Surrogate-model predictions

| Crystal | Symmetry | System | Functional | Remark | Transition level for +1/0 relative to the VBM [eV] |
|---|---|---|---|---|---|
| HfO2 | Pca21 | complex of a molybdenum atom occupying a hafnium site and substitutional molybdenum on the hafnium sublattice | estimated HSE06 | shallow levels aren't counted | 3.27 |